Surrogate-model predictions

Within ML-r2SCAN+rVV10, PtIn<sub>2</sub>(110) (Fm-3m) deposited on TiGe<sub>2</sub>(001) (Fddd) is found to have a work per unit area to separate the interface into two free surfaces of 2.08 J/m^2.
Within ML-r2SCAN+rVV10, Nb<sub>3</sub>Te(100) (Pm-3n) deposited on VIr<sub>3</sub>(100) (Pm-3m) is found to have a work per unit area to separate the interface into two free surfaces of 5.14 J/m^2.
Within ML-r2SCAN+rVV10, I-4 BPO4(100) on I41/a SrAu2O4(112) is found to have a work per unit area to separate the interface into two free surfaces of 1.62 J/m^2.
TiSi<sub>2</sub>(111) (Fddd) deposited on MoGe<sub>2</sub>(001) (Pnma) was studied in ML-r2SCAN+rVV10, where its work per unit area to separate the interface into two free surfaces equals 3.22 J/m^2.
VRh<sub>3</sub>(110) (Pm-3m) deposited on LiBr(100) (Fm-3m) was studied in ML-r2SCAN+rVV10 (remark: this method failed a lab check: work of separation), where its work per unit area to separate the interface into two free surfaces equals 0.86 J/m^2.
Within ML-r2SCAN+rVV10, Zr<sub>5</sub>Ge<sub>3</sub>(0001) (P6<sub>3</sub>/mcm) deposited on HoHg(111) (Pm-3m) is found to have a work per unit area to separate the interface into two free surfaces of 2.73 J/m^2.
Mo<sub>5</sub>Si<sub>3</sub>(110) (I4/mcm) deposited on CuInO<sub>2</sub>(01-12) (R-3m) was studied in ML-r2SCAN+rVV10 (remark: this method failed a lab check: work of separation), where its work per unit area to separate the interface into two free surfaces equals 1.84 J/m^2.
Within ML-r2SCAN+rVV10, AlAsO<sub>4</sub>(01-12) (P3<sub>1</sub>21) deposited on KI(110) (Fm-3m) is found to have a work per unit area to separate the interface into two free surfaces of 0.39 J/m^2.